Estimates for ideal, clean interfaces

According to ML-predicted r²SCAN+rVV10, P63/mmc Hf3Al3C5(0001) on Fd-3m YNi2(111) has a work of separation of 2.9 J/m².

According to ML-predicted r²SCAN+rVV10, BiGaO₃ (100) (Pcca) on ScNbO₄ (010) (P2/c) has a work of separation of 1.4 J/m².

At the ML-predicted r²SCAN+rVV10 level, PdSb₂ (100) (Pa3̄) on Al (100) (Fm3̄m) shows a work of separation of 1.3 J/m².

According to ML-predicted r²SCAN+rVV10, Ti (0001) (P6₃/mmc) on Sr₂NBr (101̄4) (R3̄m) (remark: this method failed a lab check: work of separation) has a work of separation of 1.5 J/m².

At the ML-predicted r²SCAN+rVV10 level, YNiBi (110) (F4̄3m) on Li₂Te (110) (Fm3̄m) shows a work of separation of 1.2 J/m².

According to ML-predicted r²SCAN+rVV10, V₅Si₃ (100) (I4/mcm) on Ni₃Se₂ (011̄2) (R32) has a work of separation of 3.1 J/m².

At the ML-predicted r²SCAN+rVV10 level, Tl₂PtCl₆ (110) (Fm3̄m) on MgBr₂ (0001) (P3̄m1) shows a work of separation of 0.2 J/m².

According to ML-predicted r²SCAN+rVV10, Hf₃AlN (010) (Cmcm) on MgSe₂ (110) (Pa3̄) (remark: this method failed a lab check: work of separation) has a work of separation of 3.8 J/m².

At the ML-predicted r²SCAN+rVV10 level, P63/mmc Tm(0001) on Pnnm FeAs2(001) (remark: this method failed a lab check: work of separation) shows a work of separation of 3.7 J/m².

At the ML-predicted r²SCAN+rVV10 level, Tm₂O₂S (0001) (P3̄m1) on WS₂ (0001) (P6₃/mmc) shows a work of separation of 0.4 J/m².

At the ML-predicted r²SCAN+rVV10 level, ScS (100) (Fm3̄m) on TaN (101̄0) (P6̄m2) shows a work of separation of 1.9 J/m².

According to ML-predicted r²SCAN+rVV10, CrN (100) (Fm3̄m) on BaS (100) (Fm3̄m) has a work of separation of 0.8 J/m².

At the ML-predicted r²SCAN+rVV10 level, Pm-3m NdCd(100) on Fd-3m HfMo2(100) shows a work of separation of 3.7 J/m².

At the ML-predicted r²SCAN+rVV10 level, Ni (111)/SnO2-terminated BaSnO₃ (001) (cubic perovskite type) (remark: this method failed a lab check: a work of adhesion's change between two substrates) shows a work of separation of 2 J/m².

At the ML-predicted r²SCAN+rVV10 level, Hf₅Te₄ (110) (I4/m) on LaGaO₃ (001) (Pnma) (remark: this method failed a lab check: work of separation) shows a work of separation of 1.3 J/m².

According to ML-predicted r²SCAN+rVV10, I4/mcm CuAl2(101) on P3121 Te(10-10) (remark: this method failed a lab check: work of separation) has a work of separation of 1.1 J/m².

At the ML-predicted r²SCAN+rVV10 level, P63/mmc NiAs(10-10) on P213 RuGe(100) (remark: this method failed a lab check: work of separation) shows a work of separation of 2.2 J/m².

According to ML-predicted r²SCAN+rVV10, Ti (0001) (P6₃/mmc) on CdP₂ (010) (Pna2₁) (remark: this method failed a lab check: work of separation) has a work of separation of 2.8 J/m².

At the ML-predicted r²SCAN+rVV10 level, Pb (100) (Fm3̄m) on NdPt₂ (110) (Fd3̄m) shows a work of separation of 2 J/m².

At the ML-predicted r²SCAN+rVV10 level, Cmcm TaB(001) on Fm-3m TaC(100) shows a work of separation of 3.7 J/m².

According to ML-predicted r²SCAN+rVV10, CrB₄ (101) (Pnnm) on Cu₃NbSe₄ (110) (P4̄3m) (remark: this method failed a lab check: work of separation) has a work of separation of 1.2 J/m².

At the ML-predicted r²SCAN+rVV10 level, Sc (0001)/CaMoO₄ (001) (scheelite type) (remark: this method failed a lab check: a work of adhesion's change between two substrates) shows a work of separation of 3.3 J/m².

According to ML-predicted r²SCAN+rVV10, Hf₂N₂S (0001) (P3̄m1) on LiI (100) (Fm3̄m) has a work of separation of 0.3 J/m².

At the ML-predicted r²SCAN+rVV10 level, In (110) (I4/mmm) on InN (101̄0) (P6₃mc) (remark: this method failed a lab check: work of separation) shows a work of separation of 1.5 J/m².

According to ML-predicted r²SCAN+rVV10, Rh (001)/TiC (001) (rock salt type) (remark: this method has passed no lab check, and failed one on pairs that react) has a work of separation of 3.8 J/m².

At the ML-predicted r²SCAN+rVV10 level, Ta₂Si (112) (I4/mcm) on YAg (111) (Pm3̄m) shows a work of separation of 3.5 J/m².

According to ML-predicted r²SCAN+rVV10, Dy (0001) (P6₃/mmc) on Ag₃Sn (001) (Pmmn) has a work of separation of 2.5 J/m².

At the ML-predicted r²SCAN+rVV10 level, K(110) on Pd-ended PdCoO2(0001) (delafossite structure) (remark: this method has passed no lab check, and failed one on pairs that react) shows a work of separation of 1.4 J/m².

At the ML-predicted r²SCAN+rVV10 level, Ta (110) (Im3̄m) on CdGeAs₂ (110) (I4̄2d) (remark: this method failed a lab check: work of separation) shows a work of separation of 3 J/m².

At the ML-predicted r²SCAN+rVV10 level, FeSn (202̄1) (P6/mmm) on Fe₂B (001) (I4/mcm) shows a work of separation of 3.2 J/m².

According to ML-predicted r²SCAN+rVV10, TiSi₂ (010) (Fddd) on RbHoSe₂ (0001) (R3̄m) (remark: this method failed a lab check: work of separation) has a work of separation of 0.3 J/m².

According to ML-predicted r²SCAN+rVV10, Fd-3m ZnGa2O4(100) on Fm-3m NiO(100) has a work of separation of 1.4 J/m².